Learned estimates of DFT results for real and hypothetical materials (not first-principles results).

Crystal	Symmetry	Functional	Colour CIELAB (L*)
InAu12Ag3	P-6m2, hexagonal	ML-DFT (r2SCAN)	89
Ga2TiHf	I4_1md, tetragonal	ML-DFT (r2SCAN)	75
Al2Ni2Sc2B	C2/m, monoclinic	ML-DFT (r2SCAN)	76
Y4AgRh2Au	Pmmm	ML-DFT (r2SCAN)	71
Mg14ScSi	Amm2, orthorhombic	ML-DFT (r2SCAN)	92
YHfAs4IrPt3	I4/mmm, tetragonal	ML-DFT (r2SCAN)	75
Hf4PS5	Pnma	ML-DFT (r2SCAN)	66
BaAlSiF	P4/nmm	ML-DFT (r2SCAN)	68
Sn3Rh4YSr2	P-4m2, tetragonal	ML-DFT (r2SCAN)	75
Ru3Pd9Ca8Sr6Ba2	R-3m, rhombohedral	ML-DFT (r2SCAN)	77
SnNi5NdBa2Ge6	P-4m2, tetragonal	ML-DFT (r2SCAN)	73
Zn4Ti2Th3	C2/m, monoclinic	ML-DFT (r2SCAN)	84
Sc2NiPtC	P4/mmm	ML-DFT (r2SCAN)	76
AlRu4Nb3	P4/mmm, tetragonal	ML-DFT (r2SCAN)	80
Zn4IrPd	P21/m	ML-DFT (r2SCAN)	80
In2PtNiMg4	P-6m2, hexagonal	ML-DFT (r2SCAN)	81
SnY2Se	R-3m, rhombohedral	ML-r²SCAN+rVV10	69
SnNbSr	P4/nmm, tetragonal	ML-DFT (r2SCAN)	74
Ir2La3Ge3	Cmcm, orthorhombic	ML-DFT (r2SCAN)	72
Ni3Mn3Ba4S13	C2/m, monoclinic	ML-r²SCAN+rVV10	63
LaInBi	F-43m	ML-DFT (r2SCAN)	74
Er2Mg2Rh	I4/mmm	ML-DFT (r2SCAN)	81
Zn2NiNb6	P-62m, hexagonal	ML-DFT (r2SCAN)	81
TmSc4Se2	Cmcm, orthorhombic	ML-DFT (r2SCAN)	73
PdY8Te4Se3	R-3m, rhombohedral	ML-r²SCAN+rVV10	59
CoLuGe3	Pm, monoclinic	ML-DFT (r2SCAN)	78
Cu2NpGe2	I4/mmm, tetragonal	ML-DFT (r2SCAN)	76
Sc4PtPS2	P2/m	ML-DFT (r2SCAN)	63
CaY3In4	R-3m	ML-DFT (r2SCAN)	82
Hf5Ru4Al	P4/mmm	ML-DFT (r2SCAN)	78
BTiPt6	P4/mmm, tetragonal	ML-DFT (r2SCAN)	82
ZnCu2Sc3	P-3m1, trigonal	ML-DFT (r2SCAN)	69